Machine-learning estimates for known or invented materials

tantalum molybdenum nitride (TaMo$_{23}$N$_{48}$) in C222 by ML-r2SCAN -> energy of the lowest non-ferromagnetic order relative to the ferromagnetic state 0 meV per magnetic atom
V$_{2}$B$_{3}$ in contact with AlGaSb$_{2}$(110) by ML-r2SCAN with HSE06 band edges (remark: this method failed a lab check) -> p-type Schottky barrier height 0.49 eV
Li2Sb(TeO4)F3 in Cmce by ML-r2SCAN shifted to the HSE06 gap -> photovoltaic efficiency limit of a 0.5 μm film from direct optical transitions 0.0 %
Na4US5 in I4/m, No. 87 by ML-r2SCAN -> optical anisotropy Δn 0.159